Surrogate-model predictions

At the surrogate r2SCAN+rVV10 level, tetragonal Ni3P(100)/rhombohedral RbLaS2(10-14) (remark: this method failed a lab check: work of separation) shows an interface separation energy of 1.4 J/m2.
According to surrogate r2SCAN+rVV10, R-3m Cs<sub>2</sub>O(0001) covered by P6<sub>3</sub>/mmc Ti<sub>2</sub>AlC(0001) (remark: this method failed a lab check: work of separation) has an interface separation energy of 0.5 J/m2.
At the surrogate r2SCAN+rVV10 level, P6<sub>3</sub>mc GaN(10-10) covered by Pm-3m FeNi<sub>3</sub>(100) (remark: this method failed a lab check: work of separation) shows an interface separation energy of 2.7 J/m2.
At the surrogate r2SCAN+rVV10 level, P63/mmc Ta2GaC(0001) on Pm-3m TbMg(110) shows an interface separation energy of 3 J/m2.